Calculated results with some random noise added

| Crystal | Space group | Case | Method | Remark | Result |
|---|---|---|---|---|---|
| wurtzite gallium nitride | - | pair made of a S-on-N substitution and a H interstitial (S_N–H_i) | approximate HSE | - | charge-state transition level (2+/0) referenced to the VBM 2.45 eV |
| monoclinic HfO2 | P21/c | Ca on Hf's site next to Nb on Hf's site | approximate HSE | the host may rearrange around Ca_Hf(0) | binding energy (neutral pair from neutral constituents, > 0 is attractive) 2.64 eV |
| bulk 2H-tungsten disulfide | - | Mo_i migration, charge state +1, unpaired electrons: 5 | approximate r²SCAN | r2SCAN's barrier changed by -0.10 eV from the smaller supercell to the larger, so it may not be converged in the cell's size | energy barrier for migration within the (0 0 1) plane 0.54 eV |
| wurtzite aluminum nitride | - | pair made of a Ge-on-Al substitution and a Ti-on-Al substitution (Ge_Al–Ti_Al) | approximate HSE | - | charge-state transition level (+/-) referenced to the VBM 4.1 eV |
| monoclinic ordered Hf0.5Zr0.5O2 | Pc | pair made of a Ga-on-Hf substitution and an Y-on-Hf substitution (Ga_Hf–Y_Hf), ordered alloy structure | approximate HSE | the host may rearrange around Ga_Hf–Y_Hf(0) | charge-state transition level (0/-) referenced to the VBM 1.12 eV |
| 2H-MoS2 | P63/mmc | O on S's site next to Ta on Mo's site | approximate HSE | - | binding energy (Fermi level in the middle of the gap, > 0 is attractive) 0.6 eV |
| MgO | Fm-3m | N on O's site next to interstitial H | approximate HSE | - | charge-state transition level (+/0) referenced to the VBM 0.39 eV |
| 4H-silicon carbide | - | pair made of a Ga-on-Si substitution and a Sc-on-Si substitution (Ga_Si–Sc_Si) | approximate HSE | - | binding energy (Fermi level in the middle of the gap, > 0 is attractive) -0.36 eV |